Surrogate-model predictions

crystal & theory & remark & result \\
\hline
trigonal lanthanum oxide (0001) on tetragonal K₂MgH₄(001) & ML-estimated r2SCAN+rVV10 & - & work of separation (WoS) 0.31 J/m2 \\
fcc copper(110) on trigonal zirconium disulfide (0001) & ML-estimated r2SCAN+rVV10 & this method failed a lab check: work of separation & work of separation (WoS) 1.22 J/m2 \\
cubic LuRh₂(110) on bcc cesium(110) & ML-estimated r2SCAN+rVV10 & - & work of separation (WoS) 1.09 J/m2 \\
Pm-3m Pd3Sn(100) on P21/c As2S3(010) & ML-estimated r2SCAN+rVV10 & this method failed a lab check: work of separation & work of separation (WoS) 1.41 J/m2 \\
cubic lithium selenide (110) on cubic barium zirconate (110) & ML-estimated r2SCAN+rVV10 & - & work of separation (WoS) 1.21 J/m2 \\
body-centered cubic lithium(111) on A15 Nb₃Te(111) & ML-estimated r2SCAN+rVV10 & - & work of separation (WoS) 1.92 J/m2 \\
face-centered cubic palladium(111) on tetragonal copper indium diselenide (110) & ML-estimated r2SCAN+rVV10 & this method failed a lab check: work of separation & work of separation (WoS) 1.78 J/m2 \\
cubic LuNiSb(110) on rhombohedral cesium dichloroiodide (10-11) & ML-estimated r2SCAN+rVV10 & - & work of separation (WoS) 2.07 J/m2 \\
cubic titanium carbide (100) on monoclinic cobalt monogermanide (100) & ML-estimated r2SCAN+rVV10 & - & work of separation (WoS) 2.35 J/m2 \\
cubic zinc aluminate (110) on orthorhombic RbO(001) & ML-estimated r2SCAN+rVV10 & - & work of separation (WoS) 0.59 J/m2 \\
Ca(001) on PdCoO2(01−11) (delafossite structure) & ML-estimated r2SCAN+rVV10 & this method has passed no lab check, and failed one on pairs that react & interfacial cleavage energy 3.28 J/m2 \\
P63/mmc Mo2GaC(0001) on Pnnm In4Te3(010) & ML-estimated r2SCAN+rVV10 & this method failed a lab check: work of separation & work of separation (WoS) 1.75 J/m2 \\